Within ML-r2SCAN+rVV10, ZnSb(100) (Pbca) on Ag2F(10-10) (P-3m1) (remark: this method failed a lab check) is found to have a work of separation per unit area of 1.28 J/m^2.
Ga2Mo2O9 [P-1] was studied in ML-HSE06, where its electronic part of the relative permittivity (εel) equals 3.34.